CuPd(110) on C(001) (diamond structure) / ML-r2SCAN+rVV10 (remark: this method failed a lab check) / work of separation: 3.21 J/m²
HfSiO$_4$ (101)–Ir (111) interface / ML-r2SCAN+rVV10 (remark: this method failed a lab check) / work of separation: 1.19 J/m²
CuAu(101) on GaN(10−10) (wurtzite structure) / ML-r2SCAN+rVV10 (remark: this method failed a lab check) / work of separation: 1.73 J/m²
MgSiN$_2$ (100)–Cu (001) interface / ML-r2SCAN+rVV10 (remark: this method failed a lab check) / work of separation: 1.93 J/m²
V(110) on GeO2(0001) (quartz structure) / ML-r2SCAN+rVV10 (remark: this method failed a lab check) / work of separation: 3.55 J/m²
BiOCl (001)–RuAl (110) interface / ML-r2SCAN+rVV10 (remark: this method failed a lab check) / work of separation: 0.50 J/m²
WSi$_2$ (110)–Cd (0001) interface / ML-r2SCAN+rVV10 (remark: this method failed a lab check) / work of separation: 1.58 J/m²
BaO-terminated BaZrO$_3$ (001)–Hf (0001) interface / ML-r2SCAN+rVV10 (remark: this method failed a lab check) / work of separation: 1.23 J/m²
Re(0001) on Si3N4(10−10) (α-silicon nitride structure) / ML-r2SCAN+rVV10 (remark: this method failed a lab check) / work of separation: 2.72 J/m²
HfN (001)–Zr (0001) interface / ML-r2SCAN+rVV10 (remark: this method failed a lab check) / work of separation: 3.20 J/m²
TiB (101)–CuPd (110) interface / ML-r2SCAN+rVV10 (remark: this method failed a lab check) / work of separation: 3.85 J/m²
Ni$_2$Si (210)–Bi (0001) interface / ML-r2SCAN+rVV10 (remark: this method failed a lab check) / work of separation: 1.23 J/m²
Pb-terminated PbTiO$_3$ (100)–Mo (110) interface / ML-r2SCAN+rVV10 (remark: this method failed a lab check) / work of separation: 1.28 J/m²
Hf-terminated SrHfO$_3$ (101)–Pd (111) interface / ML-r2SCAN+rVV10 (remark: this method failed a lab check) / work of separation: 1.49 J/m²
Nb$_2$O$_5$ (111)–Na (110) interface / ML-r2SCAN+rVV10 (remark: this method failed a lab check) / work of separation: 1.24 J/m²
W$_2$C (101)–Rh (111) interface / ML-r2SCAN+rVV10 (remark: this method failed a lab check) / work of separation: 4.65 J/m²